Task: estimate the ML-r²SCAN with HSE06 band edges result for YIn3 on top of silicon(100) (remark: this method failed a lab check).
Answer: Schottky barrier height for holes 1.00 eV